- Nd3YO6 in Ia-3: ML-r2SCAN hole polaron mass 7.1 m_e
- CsSc₂CoTe₂ in P-3m1: ML-r2SCAN Young's modulus 64 GPa